Estimated by a model fitted to DFT

| compound | theory | remark | work of separation W_sep [J m⁻²] |
|---|---|---|---|
| Nb₅Ge₃(110)/Rb₂PbCl₆(110) stack | ML-r2SCAN+rVV10 | this method failed a lab check: work of separation | 2.37 |